Output of a DFT surrogate for real and hypothetical materials (not first-principles results)

W(110) on CaWO4(001) (scheelite structure) was studied in ML-r²SCAN+rVV10 with HSE06 band edges, where its ΦBn equals 1.36 eV.
Within ML-DFT (r2SCAN), a (100) slab of CaTa17Ti3Si2C16 [Pm, monoclinic] is found to have a DFT-r2SCAN OH adsorption energy of -1.72 eV.
Zn4GaSn2Sb [P2/m, monoclinic] was studied in ML-hybrid DFT (HSE06), where its predicted band gap equals 0.00 eV.
a crystalline RuNbC2/a-ZrO2 stack, interfacial oxygen 4.5 nm⁻² was studied in ML-DFT (r2SCAN) (remark: a learned potential made the glass), where its work of separation with slabs frozen at the interface geometry equals 3.18 J/m^2.